# Surrogate-model predictions

| formula | method | density [g/cm³] |
|---|---|---|
| glassy Si₀.₈Sr₀.₁₅Mg₀.₀₅O₁.₈ | an ML model of a learned potential | 2.60 |
| glassy Ge₂₀Se₁₀Si₉Te₆₁ | an ML model of a learned potential | 4.87 |
| glassy Al₀.₄₁Si₀.₃₄Sr₀.₂₅OxNy (N/(N+O) = 0.4) | an ML model of a learned potential | 3.36 |
| glassy Y₂O₃-Al₂O₃-SiO₂ (29.4 mol% Y₂O₃ and 29.4 mol% Al₂O₃, balance SiO₂) | an ML model of a learned potential | 3.69 |
| glassy Ge₇Sb₁₂Se₈Te₇₃ | an ML model of a learned potential | 5.68 |
| glassy As₃₄Sb₁₅Se₅₁ | an ML model of a learned potential | 4.60 |
| glassy La₀.₄₆Si₀.₃₂Y₀.₂₂OxNy (N/(N+O) = 0.3) | an ML model of a learned potential | 5.16 |
| amorphous Al67Si26Sc7 oxide | an ML model of a learned potential | 2.78 |
| glassy GeO₂-Ta₂O₅-La₂O₃ (26.5 mol% Ta₂O₅ and 2.6 mol% La₂O₃, balance GeO₂) | an ML model of a learned potential | 4.93 |
| amorphous Sb22Te22As56 | an ML model of a learned potential | 5.45 |
| glassy Si₀.₅₆Sr₀.₃Ta₀.₁₄OxNy (N/(N+O) = 0.18) | an ML model of a learned potential | 4.00 |
| glassy Ta₂O₅-Al₂O₃-SiO₂ (18.2 mol% SiO₂ and 14.5 mol% Al₂O₃, balance Ta₂O₅) | an ML model of a learned potential | 5.69 |
| amorphous As90Mg10 oxide | an ML model of a learned potential | 3.48 |
| glassy Ge₄₉Se₄₈Si₃ | an ML model of a learned potential | 4.58 |
| glassy Ta₀.₇₉Ti₀.₂₁OxNy (N/(N+O) = 0.12) | an ML model of a learned potential | 6.09 |
| glassy As₁₁Ga₂₀Ge₅Te₆₄ | an ML model of a learned potential | 5.28 |
| glassy As₁₄Se₁₂Te₇₄ | an ML model of a learned potential | 5.53 |
| amorphous Ga29Si14As16S31Se10 | an ML model of a learned potential | 3.55 |
| amorphous Si26Te45Se29 | an ML model of a learned potential | 4.01 |
| glassy Se₄₃Si₁₈Te₃₉ | an ML model of a learned potential | 4.26 |
| amorphous Se85Al15 oxynitride with 40% N | an ML model of a learned potential | 3.68 |
| amorphous Si43Se57 | an ML model of a learned potential | 3.10 |
| glassy Y₂O₃-TeO₂-Al₂O₃ (33.8 mol% Y₂O₃ and 13.2 mol% Al₂O₃, balance TeO₂) | an ML model of a learned potential | 4.74 |
| glassy As₄₉S₂₅Se₁₈Si₈ | an ML model of a learned potential | 3.50 |